| crystal | space group | system | theory | remark | result |
|---|---|---|---|---|---|
| tetragonal BiEr₂As₂ | I4/mmm, No. 139 | As vacancy (v_As) diffusion, path: the easiest | ML-r2SCAN on a learned potential's paths | - | migration energy ΔEm 1.48 eV |
| interface of In₀.₂₅Ga₀.₇₅As₀.₁₈₇₅Sb₀.₈₁₂₅ with In₀.₃₇₅Al₀.₆₂₅As₀.₃₇₅Sb₀.₆₂₅ on a (001) GaSb substrate | - | - | ML-HSE06 + spin-orbit coupling | this method failed a lab check | CBO (second layer relative to the first layer) 0.48 eV |
| cubic ZrMo₂O₈ | P2₁3, No. 198 | missing Zr atom, in the growth that favours it most | ML-r2SCAN with HSE06 band edges | further charges may be stable | defect formation energy at mid-gap 5.60 eV |
| orthorhombic C₁₂H₈Br₂O | Ccc2, No. 37 | - | ML-r2SCAN+rVV10 | - | isotope-pure κph at T = 300 K, averaged over directions (BTE, r2SCAN) 1.46 W m⁻¹ K⁻¹ |
| amorphous Ni62Ta23N6P9 | - | - | ML-r2SCAN meta-GGA | a learned potential made the glass | density 11.23 g/cm^3 |
| Pt3Sn(111) on IrO2(101) (rutile structure) | - | - | ML-r2SCAN+rVV10 | this method failed a lab check | ideal work of separation (W_sep) 2.14 J/m² |
| monoclinic SrFeO₄ | P2₁/c, No. 14 | - | ML-r2SCAN meta-GGA | - | estimated band gap 1.66 eV |
| crystalline Zr3NbC4 on amorphous Al2O3 | - | - | ML-r2SCAN meta-GGA | a learned potential made the glass | rigid work of separation 1.38 J/m² |
| trigonal Y₃ZrTiZn₃Pd₈ | P3̄m1, No. 164 | - | ML-DFT (PBEsol) | - | electrical resistivity at 300 K 44.4 μΩ·cm |
| triclinic Ni₇O₁₃ | P1̄, No. 2 | neutral missing O atom, O-rich | ML-r2SCAN meta-GGA | - | E_form 0.86 eV |
| Ba9As2Te6 | Cmcm | neutral Te vacancy, Te-rich | ML-r2SCAN meta-GGA | - | E_form 4.27 eV |
| triclinic CuZnMoO₅ | P1̄, No. 2 | - | ML-r2SCAN+U | - | bulk modulus K 57 GPa |
| monoclinic CdCoNbO₅ | C2/c, No. 15 | - | ML-r2SCAN+U and HSE06 | - | low-frequency dielectric constant 51.2 |
| Sr3Ga3TaSi2O14 | P321 | - | ML-r2SCAN+U and HSE06 | - | high-frequency dielectric constant 3.12 |
| film of RuGa on β-Ga₂O₃ (2̄01) | - | - | ML-r2SCAN with HSE06 band edges | this method failed a lab check | electron injection barrier 0.45 eV |
| Al (100)–monolayer ZrS₃ interface | - | - | ML-r2SCAN+rVV10 with HSE06 band edges | this method failed a lab check | electron injection barrier 0.11 eV |